Estimates for ideal, clean interfaces

Task: estimate the ML-predicted r2SCAN+rVV10 result for P63/mmc Tm(10-10) on Pm-3m ScPd3(100).
Answer: W<sub>sep</sub> 3.83 J/m2

Task: estimate the ML-predicted r2SCAN+rVV10 result for I4/m Ti4O5(001) on Pm-3m AuZn(100).
Answer: W<sub>sep</sub> 1.81 J/m2